Properties predicted by machine learning for possibly hypothetical materials (not calculations).

When I6Na2Tc in R-3 is calculated with ML-HSE, the predicted E_gap is 1.86 eV.
We ran ML-r2SCAN+rVV10 on rhombohedral Ba3W2O9 (01-12)/cubic BaS (100) (remark: this method failed a lab check) and found that its work of interfacial separation is 0.52 J/m^2.
We ran ML-r2SCAN+rVV10 on La9Ni2Sb6Se6 in P-3m1 and found that its bulk modulus B0 is 64 GPa.
We ran ML-RPBE on a (0001)-oriented surface of Co13Cu2Si4 in R-3m and found that its RPBE-calculated adsorption energy E_ads for CH3 is 0.72 eV.